Estimated by a model fitted to DFT

crystal & case & functional & binding energy evaluated at the conduction band's bottom [eV] \\
\hline
wurtzite GaN & nearest-neighbor pair of an O_i interstitial and a Be_i interstitial & ML-predicted HSE06 & 2.81 \\